Estimated by a model fitted to DFT

formula & system & method & pair binding energy (Ca_Hf(0) + Mn_i(+3) → Ca_Hf–Mn_i(+3)) [eV] \\
\hline
m-HfO2 & Ca_Hf substitutional defect as a nearest neighbour of an interstitial Mn atom & ML-HSE06 & 2.51 \\